Surrogate-model predictions

{"formula": "film of scandium monogermanide (111) on nickel oxide (100)", "xc": "surrogate r2SCAN+rVV10", "remark": "this method failed a lab check: work of separation", "work of separation [J/m²]": 1.09}
{"formula": "film of cobalt distannide (110) on magnesium selenide (100)", "xc": "surrogate r2SCAN+rVV10", "remark": "this method failed a lab check: work of separation", "work of separation [J/m²]": 0.41}
{"formula": "film of lithium(110) on Ta₂Se₃(101̄)", "xc": "surrogate r2SCAN+rVV10", "work of separation [J/m²]": 1.46}
{"formula": "film of TiRu(110) on copper(II) sulfide (0001)", "xc": "surrogate r2SCAN+rVV10", "work of separation [J/m²]": 3.42}
{"formula": "Fd-3m PrPt2(110) on Pa-3 PdSb2(110)", "xc": "surrogate r2SCAN+rVV10", "work of separation [J/m²]": 2.45}
{"formula": "film of indium(110) on BaMg₂P₂(0001)", "xc": "surrogate r2SCAN+rVV10", "remark": "this method failed a lab check: work of separation", "work of separation [J/m²]": 0.75}
{"formula": "film of hafnium digermanide (021) on titanium carbide (100)", "xc": "surrogate r2SCAN+rVV10", "work of separation [J/m²]": 1.8}
{"formula": "film of hafnium diselenide (0001) on lead sulfide (111)", "xc": "surrogate r2SCAN+rVV10", "work of separation [J/m²]": 0.26}
{"formula": "film of silicon(110) on barium fluoride (110)", "xc": "surrogate r2SCAN+rVV10", "work of separation [J/m²]": 0.45}
{"formula": "film of thorium monoselenide (100) on ErMg(100)", "xc": "surrogate r2SCAN+rVV10", "work of separation [J/m²]": 1.49}
{"formula": "film of yttrium dihydride (110) on tantalum(110)", "xc": "surrogate r2SCAN+rVV10", "work of separation [J/m²]": 2.15}
{"formula": "interface between sodium(110) and Li-terminated γ-LiAlO2-structured lithium aluminate (101)", "xc": "surrogate r2SCAN+rVV10", "remark": "this method failed a lab check: a work of adhesion's change between two substrates", "work of separation [J/m²]": 0.42}